# Approximate values from a learned model for possibly hypothetical materials (not first-principles results)

Calculations on ScRhCl2 in Cmcm with ML-r2SCAN yield a reflectivity (550 nm) of 34 %.